ML-r2SCAN+rVV10 gives amorphous Ta64Si20Ti16 oxide (remark: a learned potential made the glass) an energy of formation ΔE_f of -3.0 eV atom⁻¹.
ML-r2SCAN predicts that FeVAl2Nb [C2/m, No. 12] has a compression modulus of 139 GPa.
ML-r2SCAN+rVV10 with HSE06 band edges gives an O interstitial (O_i) in ordered Ba0.2Sr0.8O [I4/m, No. 87] (remark: further charges may be stable) a donor level (0/+1) above E_v of 0.3 eV.
ML-r2SCAN+U predicts that a neutral Y monovacancy (VY) in Sn2YRaO5 [R-3m, No. 166] (Y-rich) has an energy of formation of 10.3 eV.